Estimates only: a machine-learned model predicted what each named method would give, and no value below is a calculation or measurement. Some random noise has been added.

We consider the Yb3Ge5/Si(111) interface with S on a host lattice site (remark: an idealized interface), for which the ML-estimated r2SCAN solute segregation energy (energy with the dopant at its preferred interface site less that with it in the semiconductor) is -1.65 eV.
Entry for a substitutional Bi atom at the interface between Al and Ge(001) (remark: an idealized interface): ML-estimated r2SCAN interface segregation energy = about -1.5 eV.
For substitutional Mg on the Si site at the buried interface of Ti3Au (relaxed from COD 1510314)-covered Si(001) (remark: an idealized interface), ML-estimated r2SCAN gives the interfacial dopant segregation energy as -2.9 eV.
Result for a single O interstitial at the boundary between SiGe(001) and a film of TaRu (relaxed from COD 1523017) (remark: an idealized interface), ML-estimated r2SCAN level, segregation energy (minimum dopant energy over interface sites minus its energy within the semiconductor): about -1.3 eV.
Within ML-estimated r2SCAN, the dopant segregation energy (best interface site relative to the semiconductor interior, negative if the interface is preferred) for the B interstitial at the interface of Ge(001) with an overlayer of WSi2 (MoSi2 type) (remark: an idealized interface) comes to about -3.2 eV.
For the H interstitial where amorphous HfSiO4 meets Si(001) (remark: an idealized interface; a learned potential made the glass), the best-site segregation energy expected from ML-estimated r2SCAN is about -0.12 eV.
Here the interfacial segregation energy (energy at the preferred interface site, taking the semiconductor interior as zero) for an interstitial Li atom placed at the Re-on-Si(111) interface (remark: an idealized interface) is given by ML-estimated r2SCAN as 0.1 eV.
For reference, the ML-estimated r2SCAN interface segregation energy (lowest-energy interface site minus semiconductor bulk site) for Ni at an interstitial site at the plane of contact between ZrAg and Ge(001) (remark: an idealized interface) is -2.4 eV.
As for a single Sc interstitial at the plane of contact between Na (bcc) and Ge(110) (remark: an idealized interface), the bulk-to-interface segregation energy with ML-estimated r2SCAN comes out at -2.9 eV.
As for substitutional Ge on the Si site placed at the Mo8P5-on-Si(111) interface (remark: an idealized interface), the solute segregation energy (energy with the dopant at its preferred interface site less that with it in the semiconductor) with ML-estimated r2SCAN comes out at about -0.01 eV.
ML-estimated r2SCAN interfacial segregation energy for As occupying one Si site at the Lu/Si(110) interface (remark: an idealized interface): -1.7 eV.
System: the O_i defect at the plane of contact between Mo3Si and SiGe(110) (remark: an idealized interface); functional: ML-estimated r2SCAN; interface segregation energy (referenced to the dopant inside the semiconductor, negative if the best interface site attracts it): -0.81 eV.
The ML-estimated r2SCAN functional places the segregation energy per dopant atom for an interstitial Co atom in the interfacial region of C49-TiSi2/Ge(110) (remark: an idealized interface) at about -2.6 eV.
Q: What is the ML-estimated r2SCAN best-site segregation energy for the Zn_i defect at the PdGa5/Si(110) interface (remark: an idealized interface)? A: -1.91 eV.
As for an interface between Zn and Si(111) containing S substituting for Si (remark: an idealized interface), the segregation energy per atom (most stable interface position minus a position inside the semiconductor) with ML-estimated r2SCAN comes out at -2.1 eV.
